NbPdSi (niobium palladium silicide) (space group Pnma) | ML-r²SCAN | Q_LSP (−ε′/ε″) at 633 nm 0.0
TiMoSi4 (titanium molybdenum silicide) (space group C2/m) | ML-r²SCAN | Q_LSP (−ε′/ε″) at 633 nm 0.0
Ba-Pd compound Ba3Pd2 (space group P4/mbm) | ML-r²SCAN | Q_LSP (−ε′/ε″) at 633 nm 0.0
Zr-Pd-Ga compound ZrPd8Ga2 (space group C2/m) | ML-r²SCAN | Q_LSP (−ε′/ε″) at 633 nm 0.1
Zn3Ga12Cu2Ag11Au2 (space group P2_1/c) | ML-r²SCAN | Q_LSP (−ε′/ε″) at 633 nm 1.1
La-Al-Cu compound LaAl11Cu (space group C2/m) | ML-r²SCAN | Q_LSP (−ε′/ε″) at 633 nm 1.2
Pd-Pt-Zn compound Pd2PtZn2 (space group Cmmm) | ML-r²SCAN | Q_LSP (−ε′/ε″) at 633 nm 0.4
Ca-Au-Ag compound Ca5Au2Ag2 (space group Cmce) | ML-r²SCAN | Q_LSP (−ε′/ε″) at 633 nm 1.2
Ca4InAl (space group C2/c) | ML-r²SCAN | Q_LSP (−ε′/ε″) at 633 nm 0.9
ZrAg39BiPd9Au3 (space group Cmcm) | ML-r²SCAN | Q_LSP (−ε′/ε″) at 633 nm 1.0
Ba-Cu-Al compound BaCu5Al3 (space group Cmcm) | ML-r²SCAN | Q_LSP (−ε′/ε″) at 633 nm 0.5
Hf2Zr3Sc2Al25Cu3 (space group Cm) | ML-r²SCAN | Q_LSP (−ε′/ε″) at 633 nm 0.0
Hf-Cr-Ga compound HfCrGa2 (space group Pnma) | ML-r²SCAN | Q_LSP (−ε′/ε″) at 633 nm 0.0
ZnGe6Ir3PdAu6 (space group Pmmm) | ML-r²SCAN | Q_LSP (−ε′/ε″) at 633 nm 0.2
La2Au9Zn3 (space group C222) | ML-r²SCAN | Q_LSP (−ε′/ε″) at 633 nm 0.4
ScPtAl4Ge2 (scandium platinum aluminum germanide) (space group P4mm) | ML-r²SCAN | Q_LSP (−ε′/ε″) at 633 nm 0.0
MnFe4GeB2SbAs (space group Cmm2) | ML-r²SCAN | Q_LSP (−ε′/ε″) at 633 nm 0.0
Zr-Pt-Pb compound Zr6PtPb (space group Pm-3) | ML-r²SCAN | Q_LSP (−ε′/ε″) at 633 nm 0.6
Ca2Pt2Zn15 (space group R-3m) | ML-r²SCAN | Q_LSP (−ε′/ε″) at 633 nm 1.0
Y2Ga2AgGe10Pd4Pt11 (space group P4/nmm) | ML-r²SCAN | Q_LSP (−ε′/ε″) at 633 nm 0.1
Cu-Li compound Cu3Li (space group P2_1/m) | ML-r²SCAN | Q_LSP (−ε′/ε″) at 633 nm 2.0
Ca-In compound Ca3In8 (space group C2/m) | ML-r²SCAN | Q_LSP (−ε′/ε″) at 633 nm 0.5
La2SbAl3 (space group P6_3/mmc) | ML-r²SCAN | Q_LSP (−ε′/ε″) at 633 nm 0.1
V-Tc-Rh-Zn compound VTcRhZn (space group Pmmm) | ML-r²SCAN | Q_LSP (−ε′/ε″) at 633 nm 0.0
Nb-V compound Nb8V (space group Fmmm) | ML-r²SCAN | Q_LSP (−ε′/ε″) at 633 nm 0.3
SrNi4Ga6 (space group P-6m2) | ML-r²SCAN | Q_LSP (−ε′/ε″) at 633 nm 0.6
Ca-Pt-Ga compound Ca3PtGa3 (space group C2/m) | ML-r²SCAN | Q_LSP (−ε′/ε″) at 633 nm 0.4
Hf-Ta-Be compound HfTa2Be3 (space group Cc) | ML-r²SCAN | Q_LSP (−ε′/ε″) at 633 nm 0.1
Ba3Pd4Si4 (barium palladium silicide) (space group Immm) | ML-r²SCAN | Q_LSP (−ε′/ε″) at 633 nm 0.6
Co2InGe (cobalt indium germanide) (space group P2_1/m) | ML-r²SCAN | Q_LSP (−ε′/ε″) at 633 nm 0.1
Sr-Pt-Ga-Al compound Sr2Pt4GaAl3 (space group P-4m2) | ML-r²SCAN | Q_LSP (−ε′/ε″) at 633 nm 0.8
Li7MgZn4Ge3Si (space group P-42m) | ML-r2SCAN+rVV10 | Q_LSP (−ε′/ε″) at 633 nm 0.0